| Compound | Method | Electron barrier [eV] |
|---|---|---|
| Pd(001) on a CdF2(110) substrate | ML-r2SCAN+rVV10 with HSE06 band edges | 1.24 |